Rough figures, taken from calculations and perturbed at random.

According to approximate r²SCAN (VASP, relaxed, k points: 4), the energy change on segregation from the bulk for carbon incorporated interstitially in an amorphous Ti0.50Si0.50 film contacting Si (site 3 of sample 1, with 1 titanium and 3 silicon neighbors) equals -0.25 eV.
Using approximate r²SCAN (VASP, relaxed, spin orbit: False), we find that the energy change on segregation from the bulk for a-Ti0.50(Si,Ge)0.50/Si0.5Ge0.5 contact sample #21 with Si-site Sb (plane 1, site #4, neighbors 3 × Ti, 1 × Ge, 2 × Si) is -1.49 eV.
The approximate r²SCAN (Ansatz, on VASP's structure, k points: 3) data give the energy change on segregation from the bulk for Al for Ge in the film (site 17, with 5 Ti, 1 Ge and 3 Si as neighbours) at a contact of amorphous Ti0.50(Si,Ge)0.50 on Si0.5Ge0.5, wide sample 3 as -0.61 eV.
Using approximate r²SCAN (VASP, unrelaxed, cells: 4), we find that the energy change on segregation from the bulk for the B-on-Si defect in atomic layer 5 (site 2, next to 4 Si atoms) of the Si/amorphous Ti0.50Si0.50 junction, sample 5 is -0.79 eV.
The approximate r²SCAN (VASP, relaxed, force limit: 0.01, spin orbit: False) result for the energy change on segregation from the bulk of Sn for Si in plane 3 (site 1, with 4 Si as neighbours) at a contact of amorphous Ti0.50Si0.50 on Si, sample 3 is 0.10 eV.
For Sb for Si in plane 4 (site 4, with 4 Si as neighbours) at a contact of amorphous Ti0.50Si0.50 on Si, sample 14, the energy change on segregation from the bulk expected from approximate HSE06 + SOC is about -0.6 eV.
Using approximate HSE06 + SOC, we find that the energy change on segregation from the bulk for the P-on-Si defect in atomic layer 4 (site 1, next to 4 Si atoms) of the Si/amorphous Ti0.50Si0.50 junction, sample 14 is about -0.6 eV.
Note on Ga for Si in plane 5 (site 1, with 1 Ge and 3 Si as neighbours) at a contact of amorphous Ti0.33(Si,Ge)0.67 on Si0.5Ge0.5, sample 4: energy change on segregation from the bulk with approximate HSE06 (VASP, unrelaxed) is about -0.37 eV.
Within approximate r²SCAN (VASP, relaxed), the energy change on segregation from the bulk for the In dopant occupying Si site 3 in plane 1 of an amorphous Ti0.50Si0.50 contact to Si (2 Ti and 3 Si nearest neighbors, sample 10) comes to about -1.2 eV.
The approximate r²SCAN (VASP, relaxed) data give the energy change on segregation from the bulk for sample 7 of the a-Ti0.50(Si,Ge)0.50/Si0.5Ge0.5 contact stack with As in place of Si in the amorphous layer (site 8, coordination shell of 3 Ti, 1 Ge and 1 Si) as about -1.47 eV.
